Surrogate-model predictions

Compound & Theory & Remark & Ideal work of separation [J m⁻²] \\
\hline
Pm-3n Nb3Pt(111)/P4/mmm FePt(101) interface & surrogate r²SCAN+rVV10 & - & 3.9 \\
CuAu(101) on TiAl-ended Ti3AlC(111) (antiperovskite structure) & surrogate r²SCAN+rVV10 & this method has passed no lab check, and failed one on pairs that react & 3.6 \\
P6_3/mmc InGaO3(10-12)/P-3m1 SnSe2(0001) interface & surrogate r²SCAN+rVV10 & - & 0.4 \\
Ibam Ba2ZnAs2(110)/I-42d CuAlSe2(101) interface & surrogate r²SCAN+rVV10 & - & 0.9 \\
P6_3/mmc Cr2AlC(10-10)/Pm-3m YPt3(110) interface & surrogate r²SCAN+rVV10 & - & 3.3 \\
R-3m RbNdS2(10-14)/P6_3/mmc SrAgP(10-14) interface & surrogate r²SCAN+rVV10 & - & 0.8 \\
Cmcm CaTi2O4(001)/Im-3m Na(110) interface & surrogate r²SCAN+rVV10 & - & 0.6 \\
Nb(110) on B-ended MgB2(10−14) (aluminium diboride structure) & surrogate r²SCAN+rVV10 & this method has passed no lab check, and failed one on pairs that react & 3.1 \\
I-4 ZnAl2Se4(100)/Cmc2_1 SrBi2Ta2O9(100) interface & surrogate r²SCAN+rVV10 & - & 1.1 \\
P6/mmm ThNi2(10-10) on P63/mmc Hf3Al3C5(0001) & surrogate r²SCAN+rVV10 & - & 3.8 \\
Pm-3m CoGa(110)/Pmn2_1 Cu2CdSiS4(010) interface & surrogate r²SCAN+rVV10 & this method failed a lab check: work of separation & 1 \\
interface between Zr(0001) and BaO-terminated BaTiO3(001) & surrogate r²SCAN+rVV10 & this method failed a lab check: a work of adhesion's change between two substrates & 1.5 \\
Fm-3m Al(100)/I-42d ZnSnAs2(110) interface & surrogate r²SCAN+rVV10 & this method failed a lab check: work of separation & 1.1 \\
Fm-3m Co2MnSi(111)/P2_1/m TaSe3(10-1) interface & surrogate r²SCAN+rVV10 & - & 1.8 \\
Pm-3m LaPd3(100) on Pn-3m SiC2N4(100) & surrogate r²SCAN+rVV10 & this method failed a lab check: work of separation & 1.8 \\
Pnma PtSi(100)/I4/mmm WSi2(110) interface & surrogate r²SCAN+rVV10 & - & 2.9 \\